Surrogate-model predictions

Task: estimate the estimated r2SCAN+rVV10 result for Immm CsS(010) on P63/mmc MoSe2(0001).
Answer: W$_{sep}$ 0.25 J/m²

Task: estimate the estimated r2SCAN+rVV10 result for Pnma NiGe (011) on a P-3m1 Rb$_2$PtC$_2$ (10-10) substrate (remark: this method failed a lab check: work of separation).
Answer: W$_{sep}$ 0.7 J/m²

Task: estimate the estimated r2SCAN+rVV10 result for P63/mmc Ru(0001) on Fm-3m CoSi2(110).
Answer: W$_{sep}$ 4.68 J/m²

Q: What does estimated r2SCAN+rVV10 give for Fm-3m Pt (111) on a Pm-3m CsPbF$_3$ (100) substrate (remark: this method failed a lab check: work of separation)?
A: The W$_{sep}$ is 0.74 J/m².